Compound & Symmetry & Case & Functional & Remark & Result \\
\hline
matteuccite (NaHSO4·H2O) & - & (312)-oriented surface & an ML model of the study of adsorption in HSE06+D4 (starting from r²SCAN's structures) & - & H2O adsorption energy (HSE06+D4) -1.0 eV \\
Zn2AuInTe4 & Pc & at 300 K & ML-r2SCAN & - & phonon thermal conductivity of the isotopically pure crystal 0.8 W/m·K \\
Ho10Zn3In15Ga2 & P3m1 & - & ML-r2SCAN & 4f levels left out & estimated band gap 0.0 eV \\
a-Sb4P7Te89 & - & - & ML-r²SCAN+rVV10 & a learned potential made the glass & E 19 GPa \\
CaZnF4(001) (I41/a) grown on NaMgAs(001) (P4/nmm) & - & - & ML-r²SCAN+rVV10 with HSE06 band edges & - & VBM of CaZnF4 relative to NaMgAs -6.3 eV \\
MgHgCd2Se4 & No. 121 & thallium at the magnesium position (TlMg), in the growth environment that most promotes this defect & ML-r²SCAN+rVV10 with HSE06 band edges & further charges may be stable & formation energy (E_F = E_g/2) 0.0 eV \\
amorphous Y27Se43S30 & - & - & ML-r²SCAN+rVV10 & a learned potential made the glass & formation energy -1.3 eV atom⁻¹ \\
Ca4Pt3Si & No. 88 & - & ML-r2SCAN & - & E_f -1.0 eV atom⁻¹ \\
BaAgSb(10-10) (P63/mmc) grown on Ge(100) (Fd-3m) & - & - & ML-r²SCAN+rVV10 with HSE06 band edges & - & VBM of BaAgSb relative to Ge 0.1 eV \\
Lu2Ni9In & Fmmm & - & ML-r2SCAN & - & K_0 159 GPa \\
amorphous Al53Si26Ta21 oxide & - & - & an ML model of a learned potential & - & mass density (ρ) 3.8 g cm⁻³ \\
SPd2Sb4 & No. 139 & - & ML-r2SCAN & - & E_f -0.2 eV atom⁻¹ \\
Li solute in Cu at 650 K & - & - & ML-r2SCAN & - & intergranular segregation free energy -0.2 eV \\
Cu2TiSe3 & C2/m & Br on Se's site & ML-HSE06 & further charges may be stable & donor level (+/0) above E_v 0.7 eV \\
AgAsP2S6 & P-1 & (01-1) surface, from the bulk band edges & ML-HSE06 & - & ionization potential (IP) 6.3 eV \\
Pt3Sn(111) on HfO2(110) (polar orthorhombic hafnia type) & - & - & ML-r²SCAN+rVV10 & this method failed a lab check & interface separation energy 1.6 J m⁻² \\
Pd3Pb2Te & Cmcm & (130) surface & ML-r2SCAN & - & WF 4.3 eV \\
Sr3Y2P4 & No. 146 & - & ML-r2SCAN & - & static ε_r 19 \\
ML h-BN/In(101) & - & - & ML-r²SCAN+rVV10 & - & unrelaxed interfacial cleavage energy 0.3 J m⁻² \\
Ba3Ti3O8 & No. 63 & - & ML-r²SCAN+rVV10 & - & estimated band gap 0.0 eV \\
ML GaTe/NbC(100) & - & - & ML-r²SCAN+rVV10 & - & unrelaxed interfacial cleavage energy 0.5 J m⁻² \\
ML MoS2–a-Ti0.9Ga0.1O1.95 interface & - & - & ML-r²SCAN with hybrid band edges & a learned potential made the glass; this method failed a lab check & ΔE_c (Ti0.9Ga0.1O1.95 relative to MoS2) 0.5 eV \\
Te solute in Pt at 750 K & - & - & ML-r2SCAN & - & intergranular segregation free energy -0.7 eV \\
Ni(001) on zircon-type ScPO4(100) & - & - & ML-r²SCAN+rVV10 & this method failed a lab check & interface separation energy 1.0 J m⁻² \\
AlInB2P4 & No. 122 & - & ML-r2SCAN & - & ε_∞ 10 \\
Pr2Ge15Al2(11-23) surface & No. 166 & - & ML-r2SCAN & - & surface energy σ 1.0 J m⁻² \\
P63mc PbI2(0001) [4H polytype] on Pbcn FeAl3Si2(001) & - & - & ML-r²SCAN+rVV10 & this method failed a lab check & work of separation per unit area 0.4 J m⁻² \\
W3Mn8Al & P3m1 & - & ML-r2SCAN & - & shear modulus G 106 GPa \\
interface of InAs with Al0.25Ga0.75As0.3125Sb0.6875, coherently strained to (001)-oriented In0.625Al0.375As & - & - & ML-HSE06 with spin–orbit coupling & this method failed a lab check & VBM of InAs relative to Al0.25Ga0.75As0.3125Sb0.6875 -0.3 eV \\
MgZn3Ag4Ru & No. 121 & - & ML-r2SCAN & - & E_f 0.0 eV atom⁻¹ \\
BaGa2UCl8 & No. 47 & - & ML-r²SCAN+rVV10 & - & m_h 2.3 m0 \\
interface of SrSnO3 with Na0.5Ag0.5Nb0.25Sb0.75O3, coherently strained to (001)-oriented PrScO3 & - & - & an ML model of a dielectric-dependent hybrid with spin–orbit coupling & this method failed a lab check & CBM of Na0.5Ag0.5Nb0.25Sb0.75O3 relative to SrSnO3 -0.9 eV \\